orthorhombic Sc15CdSn3Te11 (Immm) by ML-r²SCAN+rVV10 → B_0 69 GPa
tetragonal CaCo2ZnGa (I-4m2) by ML-r2SCAN → B_0 80 GPa
Sc6Ga12P5Se3 (P-3m1) by ML-r²SCAN+rVV10 → B_0 80 GPa
MgHg3Se4 (P-1) by ML-r²SCAN+rVV10 → B_0 41.4 GPa
trigonal AuAl2 (P-3m1) by ML-r²SCAN+rVV10 → B_0 117 GPa
rhombohedral K4BaI6 (R-3c) by ML-r2SCAN → B_0 11.3 GPa
monoclinic Mg10Mn3O16 (C2/m) by ML-r²SCAN+U → B_0 151 GPa
orthorhombic VCrP2 (Pmc2_1) by ML-r²SCAN+rVV10 → B_0 115 GPa